Predictions of a model fitted to DFT for possibly hypothetical materials (not first-principles results).

With ML-r²SCAN, we obtain for tetragonal Ni₇AuP₂ [I4/mmm] an interband ε2 (0.75 eV) of 52.
With ML-r²SCAN, we obtain for Zn9Ga2Al [Amm2] an interband ε2 (0.75 eV) of 54.
Calculations on VFeNiIr [Pmmm] with ML-r²SCAN yield an interband ε2 (0.75 eV) of 34.2.
With ML-r²SCAN, we obtain for tetragonal Ca₉PuZn₆InRh₂₁ [I-4m2] an interband ε2 (0.75 eV) of 64.